Task: estimate the ML-r2SCAN+rVV10 result for a (1 0 3) slab of Ag₃GeS₄ (I-42m, tetragonal).
Answer: electron work function 5.8 eV

Task: estimate the ML-HSE06 + SOC result for arsenious sulfide (C2/m, monoclinic).
Answer: CBM effective mass 0.3 m_e

Q: What does ML-DFT (r2SCAN) give for a (1 1 0) slab of Ga₃Sc₇O₂ (Cmmm, orthorhombic)?
A: The γ_surf is 1.4 J/m².

Task: estimate the ML-r2SCAN+rVV10 result for amorphous Si82Fe18 oxynitride with 40% N (remark: a learned potential made the glass).
Answer: mass density (ρ) 3.0 g/cm^3